Estimated by a model fitted to DFT

crystal, space group, system, functional, result
baddeleyite (ZrO2), -, Si at a site normally held by O in the first coordination shell of one Sc atom in place of a host Zr atom, estimated HSE06, binding energy associated with Sc_Zr(-1) + Si_O(-1) → Sc_Zr–Si_O(-2) 0.01 eV
ZnGaInO4, P2/m, "defect pair of substitutional Mn on the In site and a vanadium interstitial, atomically ordered alloy", estimated hybrid DFT (HSE06), association energy for E_F at the VBM (positive = bound) -0.66 eV
germanium, -, bismuth on the germanium site next to a Be_i interstitial, ML-predicted HSE06, binding energy for Bi_Ge(+1) + Be_i(0) → Bi_Ge–Be_i(+1) 0.44 eV
zinc-blende ZnTe, -, Sc_Zn-H_i complex, surrogate HSE06, binding energy (positive if they attract) (Fermi level at the valence band's top) -0.13 eV
3C-SiC, -, Mg occupying one C site with Be substituting for Si as its nearest neighbour, ML-predicted HSE06, binding energy for Be_Si(0) + Mg_C(+2) → Be_Si–Mg_C(+2) 3.53 eV
α-Al2O3, -, first-neighbour pair formed by one Be atom in place of a host Al atom and Na at an interstitial site, ML-estimated HSE06, binding energy (positive if they attract) (Be_Al(+1) + Na_i(+1) → Be_Al–Na_i(+2)) 0.22 eV
silicon, -, nearest-neighbour configuration of F at an interstitial site and Cl substituting for Si, surrogate HSE06, association energy for Cl_Si(+1) + F_i(-1) → Cl_Si–F_i(0) 1.98 eV
diamond (C), -, complex of Zn substituting for C and the Sc_C substitutional defect at nearest-neighbour separation, ML-HSE06, pair binding energy at total charge -2 1.23 eV
HfO2, Pca21, "nearest-neighbor pair of an extra, interstitial lithium atom and titanium on the hafnium site", ML-estimated HSE06, binding energy (positive if they attract) (Ti_Hf(-2) + Li_i(-1) → Ti_Hf–Li_i(-3)) 0.11 eV
rhombohedral LaAlO3, -, K on Al's site next to Re on La's site, estimated HSE06, binding energy (positive if they attract) (K_Al(-2) + Re_La(+2) → K_Al–Re_La(0)) 1.31 eV
wurtzite GaN, P63mc, nearest-neighbour pair of one Ba atom in place of a host Ga atom and Cd occupying one Ga site, ML-predicted HSE06, binding energy associated with Ba_Ga(0) + Cd_Ga(-1) → Ba_Ga–Cd_Ga(-1) 0.3 eV
wurtzite AlN, P63mc, Mg_Al substitution paired with Ni on the Al site, ML-estimated HSE06, binding energy (positive if they attract) (Fermi level at the conduction band's bottom) -0.91 eV
cubic Y2O3, -, Sc on Y's site next to a vacancy of Y, surrogate HSE06, charge-conserving binding energy for Sc_Y(0) + v_Y(0) → Sc_Y–v_Y(0) 0.36 eV
MgO, Fm-3m, interstitial Fe atom paired with Al substituting for Mg at nearest-neighbour distance, ML-HSE06, stabilization energy of the pair in Al_Mg(+1) + Fe_i(0) + e⁻ → Al_Mg–Fe_i(0) 0.39 eV
wurtzite ZnO, -, Re on Zn's site next to Sc on Zn's site, ML-estimated HSE06, binding energy of the complex formed via Re_Zn(+3) + Sc_Zn(+1) → Re_Zn–Sc_Zn(+4) -1.36 eV
bixbyite In2O3, Ia-3, nearest-neighbour pair of a single As atom replacing O and substitutional Ca on the In site, ML-HSE06, energy gain upon As_O(+1) + Ca_In(-1) → As_O–Ca_In(0) 0.73 eV
orthorhombic Si2N2O, -, single Si atom replacing O as a nearest neighbour of a single S atom replacing O, surrogate HSE06, binding energy for S_O(0) + Si_O(-2) → S_O–Si_O(-2) 0.54 eV
β-Ga2O3, -, Al on the Ga sublattice in the first coordination shell of As substituting for Ga, estimated HSE06, stabilization energy of the pair in Al_Ga(0) + As_Ga(0) → Al_Ga–As_Ga(0) 0 eV
zinc-blende GaAs, -, complex of a Fe_Ga substitution and In in place of one Ga atom, estimated HSE06, binding energy in the neutral charge state 0.04 eV
2H-WSe2, P63/mmc, complex of Li substituting for W and Si replacing a W atom, ML-HSE06, binding energy for Li_W(-2) + Si_W(-1) → Li_W–Si_W(-3) 0.1 eV
bulk hexagonal BN, -, N substituting for B paired with a Sc_B substitution, ML-estimated HSE06, binding energy (positive if they attract) (between neutral defects) 1.02 eV
zinc-blende InP, F-43m, V_P vacancy beside zirconium at an indium site, estimated HSE06, energy gain upon Zr_In(+1) + v_P(-1) → Zr_In–v_P(0) 0.47 eV
rutile TiO2, -, As on O's site next to interstitial F, estimated HSE06, binding energy (positive if they attract) (As_O(+5) + F_i(-1) → As_O–F_i(+4)) 0.86 eV
alpha-quartz SiO2, -, nearest-neighbour configuration of a vacant Si site and Ca occupying one Si site, estimated HSE06, defect-pair binding energy for Ca_Si(-2) + v_Si(-2) → Ca_Si–v_Si(-4) -0.28 eV
"SiGe, ordered as zinc blende (the real alloy is random)", -, nearest-neighbour configuration of substitutional Zn on the Ge site and the Ge monovacancy, surrogate HSE06, association energy for Zn_Ge(-2) + v_Ge(-1) → Zn_Ge–v_Ge(-3) 0.06 eV
"Hf0.5Zr0.5O2 in hafnia's polar orthorhombic form, with Hf and Zr in alternate (001) planes", -, As_Hf-W_Zr complex, surrogate HSE06, complex binding energy with E_F at mid-gap 0.27 eV
HfSiO4, I41/amd, beryllium replacing a hafnium atom paired with sodium substituting for hafnium, ML-estimated HSE06, binding energy with pair and constituents neutral 1.63 eV
α-beryllia, -, vanadium interstitial next to a Ti dopant on a Be site, ML-HSE06, binding energy (positive if they attract) (Ti_Be(+1) + vanadium_i(+1) → Ti_Be–vanadium_i(+2)) 0.35 eV
zinc-blende ZnS, F-43m, sodium on the zinc site next to sodium on the zinc site, estimated HSE06, equilibrium binding energy at the valence band's top -0.03 eV
bulk 2H-MoS2, -, Zr_Mo-V_Mo complex, ML-estimated HSE06, binding energy of the complex formed via Zr_Mo(-2) + v_Mo(0) + 2 h⁺ → Zr_Mo–v_Mo(0) 1.1 eV
hexagonal La2O3, -, Al_La-Cr_i pair, ML-predicted HSE06, binding energy (positive if they attract) (Al_La(0) + Cr_i(+6) → Al_La–Cr_i(+6)) 1.43 eV